ML estimates:

Calculations on BaSr(MoO4)2 [P-1] with ML-r2SCAN+U yield a vibrational contribution to the free energy at 600 K of -77 meV atom⁻¹.
With ML-r2SCAN, we obtain for monoclinic NaLuZnWO6 [P21] a predicted direct band gap of 3.6 eV.
Calculations on ScMg4Li15 [P4/mmm] with ML-r2SCAN yield a −ε1/ε2 at 633 nm of 4.0.
Calculations on V4AlSnC2 [P-6m2] with ML-r2SCAN yield a characteristic Debye temperature Θ of 616 K.
Calculations on orthorhombic Zn3Pd2O7 [Cmc21] with ML-r2SCAN+U yield a me*[001] of 1.2 m_e.
With ML-r2SCAN, we obtain for Rb3Pr6Ga4Br3O14 [P2] an intensity of the strongest IR band of 2041 km/mol.
With ML-r2SCAN+rVV10, we obtain for Cs2HfNiAs2 [P-4m2] a largest local moment of 0.28 Bohr magnetons.
Calculations on monoclinic La9V6Cu3Sn3Au [C2/m] with ML-r2SCAN yield an ε″ (interband, 0.5 eV) of 51.
Calculations on hexagonal Y3Ir2PtSn3 [P-62m] with ML-r2SCAN yield a reflectance (λ = 550 nm) of 47 %.
With ML-r2SCAN, we obtain for monoclinic CsKP8N14 [Pm] a h⁺ polaron eff. mass of 6 m_e.
Calculations on C6H13O3PS [Cc] with ML-r2SCAN+rVV10 shifted to the HSE06 gap yield an Abbe number Vd of 56.
With ML-r2SCAN, we obtain for trigonal Mg3Hf2TiO9 [P-3m1] (at 300 kelvin) a median group velocity of heat-carrying phonons of 3.6 km/s.
With ML-r2SCAN, we obtain for tetragonal BaZn2Fe6NiAg2 [P4/nmm] a volume-specific absorption cross-section σ_abs/V of a small sphere in H₂O (700–1350 nm) of 5.0 μm²/μm³.
With ML-r2SCAN, we obtain for tetragonal Rb3AuO2 [P42/mnm] a conduction-band polaron mass of 3.2 m_e.
With ML-r2SCAN + spin-orbit coupling, we obtain for orthorhombic TlCrO(TeO4)2 [P212121] a conduction-band spin splitting of 0 meV.
With ML-r2SCAN, we obtain for rhombohedral ordered Mg0.75Zn0.25Co2 [R3m] a reflectance (λ = 633 nm) of 65 %.
With ML-r2SCAN + spin-orbit coupling, we obtain for hexagonal La3MnAlSe7 [P63] a r2SCAN band gap with spin-orbit coupling of 1.9 eV.
With ML-r2SCAN, we obtain for triclinic CaRuF6 [P-1] a C12 of 3 GPa.
Calculations on a (100)-oriented surface of orthorhombic strontium dichloride [Pnma] with ML-r2SCAN+rVV10 yield a predicted surface band gap of 5.6 eV.
With ML-r2SCAN+rVV10, we obtain for P63/mmc Zn(0001) on Fm-3m GeTe(111) a shortest distance across the interface of 2.7 Å.
Calculations on orthorhombic Y3FeO6 [Ibca] with ML-r2SCAN yield a theoretical density of 5.1 g/cc.
With ML-r2SCAN, we obtain for orthorhombic La3ZnFe3 [Pmmn] an ε″ (interband, 5 eV) of 5.6.
Calculations on tetragonal Ca5Ga3 [I4/mcm] with ML-r2SCAN yield an ε″ (interband, 0.5 eV) of 49.
Calculations on tetragonal VMo4PdRh18 [P-4m2] with ML-r2SCAN yield a Fermi-level density of states of 0.7 per eV per atom.